ML-r2SCAN+rVV10 with HSE06 band edges predicts that monoclinic BiO2(111) on top of cubic SrTiO3(100) has a valence band offset (BiO2 relative to SrTiO3) of -0.62 eV.
ML-DFT-r2SCAN gives the (11-2) GdSiO3 surface [C2/m] a specific surface energy of 1.00 J/m2.